These calculated values have been blurred a little, so none is exact

β-Ga2O3, first-neighbour pair formed by substitutional N on the O site and Zr at a site normally held by Ga
functional: approximate HSE06
energy of the +1/0 transition above the valence band top: 1.65 eV

tetragonal SrTiO3 in I4/mcm, first-neighbour pair formed by the La-on-Sr substitution and a vacancy on the Sr sublattice
functional: approximate HSE06
remark: sensitive to the host's soft mode; the perfect host can distort, which the reference lacks; La_Sr–v_Sr(+1) has rearranged away from the named sites; the host may rearrange around La_Sr–v_Sr(+1); the host may rearrange around v_Sr(0)
binding energy with the Fermi level at the host's own trapped hole's level: 0.41 eV